Sc5MgPd6 (Immm), neutral Sc vacancy, Sc-rich
functional: ML-DFT (r2SCAN)
formation enthalpy: 2.12 eV

GaAuSe$_{2}$ (I-42m)
functional: ML-r2SCAN+rVV10
estimated E$_{g}$: 1.58 eV